Machine-learning estimates, not calculations

ML-predicted r2SCAN+rVV10 predicts that a film of RuB₂(100) on Rb₂S(111) (remark: this method failed a lab check: work of separation) has a work of separation of 0.7 J/m². ML-predicted r2SCAN+rVV10 predicts that a film of CuSe₂(101) on CdZnTe₂(100) [zincblende (110)] (remark: this method failed a lab check: work of separation) has a work of separation of 0.3 J/m². ML-predicted r2SCAN+rVV10 predicts that a film of LaMg(110) on SiC₂N₄(100) (remark: this method failed a lab check: work of separation) has a work of separation of 2.2 J/m². ML-predicted r2SCAN+rVV10 gives P-6m2 WC(10-10) on P4mm BaTiO3(110) (remark: this method failed a lab check: work of separation) a work of separation of 1.4 J/m². ML-predicted r2SCAN+rVV10 predicts that a film of PaAs(100) on WSe₂(0001) (remark: this method failed a lab check: work of separation) has a work of separation of 0.5 J/m². ML-predicted r2SCAN+rVV10 gives a film of Ag₂MoO₄(110) on HgCdTe₂(100) [zincblende (110)] a work of separation of 0.7 J/m². ML-predicted r2SCAN+rVV10 gives a film of ScAlO₃(100) on Bi₁₂GeO₂₀(110) a work of separation of 1.2 J/m². ML-predicted r2SCAN+rVV10 gives a film of Ti₃Al(0001) on LaPd₃(111) a work of separation of 3.4 J/m².